ML-r2SCAN gives Te2Ge3 (No. 194) a localised surface plasmon Q factor (−ε1/ε2) for 633 nm light of 0.14. ML-r2SCAN predicts that the Ho-Tl compound Ho5Tl3 (No. 140) has a localised surface plasmon Q factor (−ε1/ε2) for 633 nm light of 0.28. ML-r2SCAN predicts that the Ca-La-Al compound CaLaAl6 (No. 25) has a localised surface plasmon Q factor (−ε1/ε2) for 633 nm light of 0.24. ML-r2SCAN gives the Mg-Pt-In compound Mg2Pt3In (No. 65) a localised surface plasmon Q factor (−ε1/ε2) for 633 nm light of 0.39. ML-r2SCAN predicts that the tungsten manganese boride W6Mn6B (No. 227) has a localised surface plasmon Q factor (−ε1/ε2) for 633 nm light of 0.02. ML-r2SCAN gives the In-Pd compound In7Pd (No. 62) a localised surface plasmon Q factor (−ε1/ε2) for 633 nm light of 1.57. ML-r2SCAN gives the Na-Ba-Pd compound Na2Ba6Pd (No. 225) a localised surface plasmon Q factor (−ε1/ε2) for 633 nm light of 1.19. ML-r2SCAN predicts that the Ba-Fe-Ga compound BaFe3Ga4 (No. 123) has a localised surface plasmon Q factor (−ε1/ε2) for 633 nm light of 0.19. ML-r2SCAN predicts that the scandium zirconium lead carbide Sc2Zr4Pb2C5 (No. 164) has a localised surface plasmon Q factor (−ε1/ε2) for 633 nm light of 0.01. ML-r2SCAN predicts that MgIrPdAg (F-43m) has a localised surface plasmon Q factor (−ε1/ε2) for 633 nm light of 0.46. ML-r2SCAN gives the Ru-Pt-In compound Ru5Pt2In (No. 55) a localised surface plasmon Q factor (−ε1/ε2) for 633 nm light of 0.53. ML-r2SCAN gives the Co-Cu compound Co3Cu (No. 65) a localised surface plasmon Q factor (−ε1/ε2) for 633 nm light of 0.61. ML-r²SCAN+rVV10 predicts that the bismuth tantalum oxide Bi6TaO12 (No. 148) has a localised surface plasmon Q factor (−ε1/ε2) for 633 nm light of 0.02. ML-r2SCAN gives the Ca-Pt-Au compound Ca2Pt6Au (No. 12) a localised surface plasmon Q factor (−ε1/ε2) for 633 nm light of 0.36. ML-r2SCAN gives I5Pd2Pt (Pbam) a localised surface plasmon Q factor (−ε1/ε2) for 633 nm light of 0.14. ML-r2SCAN predicts that the scandium niobium tin carbide Sc3Nb6Sn4C3 (No. 98) has a localised surface plasmon Q factor (−ε1/ε2) for 633 nm light of 0.00.